A (001)-oriented surface of Re₈RuOs intermetallic in Amm2, no. 38 was studied in ML-RPBE, where its RPBE E_ad(CH₃) equals 0.4 eV. a-Mg₀.₀₉Ga₀.₀₈Ge₀.₁₄S₀.₆₉ was studied in ML-r²SCAN+rVV10 (remark: a learned potential made the glass), where its formation energy E_f equals -0.4 eV atom⁻¹. Within ML-r2SCAN, TiC on α-Ga2O3(11-20) is found to have an interface energy E_int of -3.2 J m⁻². Rb₂HgAsI₆ in Fm-3m, no. 225 was studied in ML-r²SCAN+rVV10, where its estimated bandgap energy equals 0.0 eV. Rb3YNpGa3Te4S5 in P-1 was studied in ML-HSE06, where its estimated bandgap energy equals 2.1 eV. Within ML-HSE06+D3, POF in Pna21 is found to have an estimated bandgap energy of 5.0 eV. Within ML-r²SCAN, quasi-harmonic to first order, V2Re2In3 in I4/mmm is found to have an α_V/3 at room temperature (r2SCAN) of 10 ppm/°C. Al at infinite dilution in indium in I4/mmm, no. 139 was studied in ML-r2SCAN, where its impurity solution energy relative to its pure element equals 0.6 eV. O migration by the vacancy mechanism in Ba2Ta5O9 in P4/mmm (path: the easiest) was studied in ML-r²SCAN on a learned potential's paths, where its migration energy equals 1.7 eV. Within ML-r²SCAN with HSE06's shift, a-Ta₀.₆₈Lu₀.₁₇Hf₀.₁₅O₂.₂₆ (remark: a learned potential made the glass; this method failed a lab check) is found to have an estimated optical band gap (Tauc) of 4.8 eV. Zr₀.₈₂P₀.₁₈ metallic glass was studied in ML-r2SCAN (remark: a learned potential made the glass), where its mass per unit volume equals 6.3 g/cm^3. Within ML-r²SCAN with HSE06 band edges, RhSn on AlGaAs2(001) (remark: this method failed a lab check) is found to have an n-type SBH of 1.0 eV.